Neural-network predictions for known or invented materials (not first-principles results):

Compound, Symmetry, System, Theory, Monoisotopic lattice thermal conductivity [W/(m·K)]
FrMg₄P₃, P4/mmm, at 300 K, ML-r²SCAN+rVV10, 3.2